- V3Sc2Ir (Cmmm, no. 65): ML-DFT (r2SCAN) states at Fermi level 0.8 per eV per atom
- ZrCoNiGe (I-4m2, no. 119): ML-DFT (r2SCAN) resistivity times mean free path along worst axis 38 ×10⁻¹⁶ Ω m²